# Surrogate-model predictions (not first-principles results)

Formula	Space group	Theory	Density [g/cm³]
Sr2TeF8	C2/m	ML-r²SCAN+U	4.4
Mg7Be7In2SeS16	Pmc21	ML-DFT (r2SCAN)	2.8